(10-10) In₃Sc surface (P6₃/mmc)
functional: ML-DFT (r2SCAN)
work function: 4.04 eV

Al₆InSb₇ (P6₃), Sb vacancy defect (VSb)
functional: ML-DD-RSH-CAM
remark: further charges may be stable
E(0/+) - E_VBM: 0.79 eV

O₃Zr₅ (P-3c1)
functional: ML-DFT (r2SCAN)
predicted energy band gap: 0.00 eV

cubic Laves phase Ir₂Np
functional: ML-DFT (r2SCAN)
modulus of rigidity: 93 GPa

Ag₂BaGeS₄(001) (I-42m) deposited on Ag₂SO₄(111) (Fddd), coincidence cell 2
functional: ML-r2SCAN+rVV10
remark: this method failed a lab check
ideal work of separation: 0.80 J m⁻²

AgGaO2 (P21/c), (111) surface
functional: ML-DFT (r2SCAN)
surface formation energy: 0.87 J m⁻²

Lu5In4Sc (P63mc)
functional: ML-DFT (r2SCAN)
predicted energy band gap: 0.00 eV

SrAg2SiTeSe3 (P1)
functional: ML-r2SCAN and r2SCAN+rVV10
ε∞: 7.36

Be₈Ni₄Sc (P4/mmm)
functional: ML-DFT (r2SCAN)
modulus of rigidity: 98 GPa

F₆Hg₃PuTe₂ (C2/m)
functional: ML-r2SCAN+rVV10
hole eff. mass: 1.56 m_0

O₁₂Sr₄TiZr₃ (P-1)
functional: ML-DFT (r2SCAN)
electron effective mass: 0.82 m_0

NiB on AlSb(110)
functional: ML-r2SCAN with HSE06 band edges
remark: this method failed a lab check
φBn: 0.85 eV

amorphous Ta43Y28Al25P4 oxide
functional: ML-DFT (r2SCAN)
remark: a learned potential made the glass
zero-frequency dielectric constant: 15.4

AuO₁₂TlW₂Yb₂ (C2/c)
functional: ML-PBE0
enthalpy of formation: -2.05 eV/atom

Ac(CN2)F (Cmcm)
functional: ML-DFT (r2SCAN)
static dielectric constant: 12.7

K₉N₉OTi₅ (Ima2)
functional: ML-DFT (r2SCAN)
hole eff. mass: 5.1 m_0

Al₈O₂₄ThY₇ (Pm)
functional: ML-DFT (r2SCAN)
remark: without LO-TO splitting
top zone-centre optical mode: 739 cm^-1

Ag₂S₃Si (Cc)
functional: ML-r2SCAN and r2SCAN+rVV10
static dielectric constant: 9.2

Ni₁₂Si₃V (Pn-3m)
functional: ML-DFT (r2SCAN)
modulus of rigidity: 112 GPa

CaCuO₂ (I-42d), N atom occupying an O lattice site (NO)
functional: ML-hybrid DFT (HSE06)
remark: further charges may be stable
E(−/0) - E_VBM: 1.75 eV

(001) La₄O₉Zn₃ surface (P2₁/c), from the bulk band edges
functional: ML-hybrid DFT (HSE06)
ionization energy: 5.64 eV

AgIn₂Mg₆ (P4/mmm)
functional: ML-DFT (r2SCAN)
enthalpy of formation: -0.09 eV/atom

HgKNdO₃ (C2/m), temp. 300 K
functional: ML-DFT (r2SCAN)
isotopically pure lattice thermal conductivity: 3.07 W/m-K

Fe₂LiZn (I4/mmm)
functional: ML-DFT (r2SCAN)
K0: 97 GPa

Ba₂MoO₆Sr (Pmmm), O vacancy defect (VO), in the growth regime where the defect forms most readily
functional: ML-r2SCAN with HSE06 band edges
remark: further charges may be stable
defect formation energy at mid-gap: -2.14 eV

Al₂Bi₄O₉ (P2₁/c), Co atom occupying an Al lattice site (CoAl)
functional: ML-hybrid DFT (HSE06)
remark: further charges may be stable
E(−/0) - E_VBM: 1.77 eV

interface of β-Al₀.₇₅Ga₁.₂₅O₃ with β-Al₁.₅In₀.₂₅Ga₀.₂₅O₃ on a (−201) β-Al₀.₅In₀.₅GaO₃ substrate
functional: an ML model of a dielectric-dependent hybrid+SOC
remark: this method failed a lab check
Ev(β-Al₀.₇₅Ga₁.₂₅O₃) - Ev(β-Al₁.₅In₀.₂₅Ga₀.₂₅O₃): 0.17 eV

AGSe (I-42d), Sr atom occupying an Ag lattice site (SrAg)
functional: ML-r2SCAN with HSE06 band edges
remark: further charges may be stable
E(0/+) - E_VBM: 1.39 eV

InAs–a-Zn₀.₆Sc₀.₄O₁.₂ interface
functional: ML-r2SCAN with hybrid band edges
remark: a learned potential made the glass; this method failed a lab check
Ec(Zn₀.₆Sc₀.₄O₁.₂) - Ec(InAs): 2.05 eV

Fe₃Cr/a-SiO₂ interface
functional: ML-DFT (r2SCAN)
remark: a learned potential made the glass; this method failed a lab check
EWF: 4.17 eV

In0.6875Ga0.3125As/CdS on InP(001)
functional: ML-HSE06+SOC
remark: this method failed a lab check
Ev(In₀.₆₈₇₅Ga₀.₃₁₂₅As) - Ev(CdS): 1.40 eV

Rh₃Se₈–AlN(10-10) interface
functional: ML-r2SCAN with HSE06 band edges
remark: this method failed a lab check
φBn: 3.05 eV